Estimated by a model fitted to DFT

* bcc V (111)/CsCl-type TbZn (100): ML-estimated r²SCAN+rVV10 W_sep 3.59 J m-2
* tetragonal Hf3Ge2 (111)/orthorhombic YGe3 (010): ML-estimated r²SCAN+rVV10 W_sep 3.19 J m-2
* Pm-3m LaPb3(100) on P-3m1 Sc2C(10-10): ML-estimated r²SCAN+rVV10 W_sep 1.74 J m-2
* tetragonal Hf2Si (101)/cubic LuMg (110): ML-estimated r²SCAN+rVV10 W_sep 2.7 J m-2
* hexagonal NbN (10-11)/hexagonal Sm (0001): ML-estimated r²SCAN+rVV10 W_sep 3.08 J m-2
* P63/mmc Sr(10-10) on P42/mnm GeO2(100): ML-estimated r²SCAN+rVV10 (remark: this method failed a lab check: work of separation) W_sep 2.41 J m-2
* rhombohedral Ni3Se2 (10-11)/rhombohedral CuFeO2 (01-12): ML-estimated r²SCAN+rVV10 (remark: this method failed a lab check: work of separation) W_sep 0.8 J m-2
* β-Ta2N (0001)/hexagonal Hf (10-10): ML-estimated r²SCAN+rVV10 W_sep 5.53 J m-2
* Fm-3m TiN(100) on I4/mcm KN3(001): ML-estimated r²SCAN+rVV10 (remark: this method failed a lab check: work of separation) W_sep 0.56 J m-2
* orthorhombic Nb2C (100)/chalcopyrite AgInTe2 (110): ML-estimated r²SCAN+rVV10 (remark: this method failed a lab check: work of separation) W_sep 2.09 J m-2
* monoclinic CoGe (100)/α2-Ti3Al (10-10): ML-estimated r²SCAN+rVV10 W_sep 4.28 J m-2
* P42/mnm TaO2(110) on Fm-3m ScAs(100): ML-estimated r²SCAN+rVV10 W_sep 1.12 J m-2
* hexagonal Ti (0001)/cubic KCl (110): ML-estimated r²SCAN+rVV10 (remark: this method failed a lab check: work of separation) W_sep 0.61 J m-2
* tetragonal Ta2Si (101)/SiO2 (110) (I-42d): ML-estimated r²SCAN+rVV10 (remark: this method failed a lab check: work of separation) W_sep 2.32 J m-2
* bcc Mo (100)/sodalite-type Ca4Al6O13 (100): ML-estimated r²SCAN+rVV10 (remark: this method failed a lab check: work of separation) W_sep 1.99 J m-2
* P6/mmm SrPd5(10-10) on Pnma Cr3C2(001): ML-estimated r²SCAN+rVV10 W_sep 4.01 J m-2
* Cmcm Pd3Te2(110) on R-3m SrUO4(01-12): ML-estimated r²SCAN+rVV10 (remark: this method failed a lab check: work of separation) W_sep 0.63 J m-2
* β-YSF (0001)/orthorhombic CaSO4 (100): ML-estimated r²SCAN+rVV10 W_sep 0.67 J m-2
* Fm-3m K2Pt(111) on Fm-3m CaF2(111): ML-estimated r²SCAN+rVV10 W_sep 0.27 J m-2
* orthorhombic SrSn (010)/cubic YIr2 (111): ML-estimated r²SCAN+rVV10 W_sep 2.23 J m-2
* Fm-3m Pd(111) on I4mm Pb2ZrTiO6(110) [perovskite (100)]: ML-estimated r²SCAN+rVV10 (remark: this method failed a lab check: work of separation) W_sep 1.44 J m-2
* P6/mmm LaCu2(0001) on C2/m TaTe2(20-1): ML-estimated r²SCAN+rVV10 W_sep 1.57 J m-2
* zinc-blende ZnTe (100)/cubic BaZrO3 (110): ML-estimated r²SCAN+rVV10 W_sep 0.75 J m-2
* Im-3m Mo(110) on Pnma YCrO3(001): ML-estimated r²SCAN+rVV10 (remark: this method failed a lab check: work of separation) W_sep 2.62 J m-2
* antiperovskite Ti3InN (111)/rosiaite-type PbSb2O6 (11-20): ML-estimated r²SCAN+rVV10 (remark: this method failed a lab check: work of separation) W_sep 4.7 J m-2
* orthorhombic PdSe2 (001)/orthorhombic OsP2 (101): ML-estimated r²SCAN+rVV10 W_sep 1.29 J m-2
* tetragonal Ti5Te4 (100)/cubic Ba3SnO (111): ML-estimated r²SCAN+rVV10 W_sep 0.91 J m-2
* α-Pt2Si (100)/orthorhombic RuAs2 (001): ML-estimated r²SCAN+rVV10 (remark: this method failed a lab check: work of separation) W_sep 2.48 J m-2
* P-6m2 ZrTe(10-10) on Im-3m Ta(100): ML-estimated r²SCAN+rVV10 W_sep 1.83 J m-2
* cubic Pd3Sn (100)/tetragonal Ca4Sb2O (001): ML-estimated r²SCAN+rVV10 (remark: this method failed a lab check: work of separation) W_sep 1.98 J m-2
* P4/mmm MnPd(110) on P63mc MoN(10-11): ML-estimated r²SCAN+rVV10 W_sep 2.9 J m-2
* Pnnm FeP2(001) on P3221 SiO2(10-10): ML-estimated r²SCAN+rVV10 W_sep 2.98 J m-2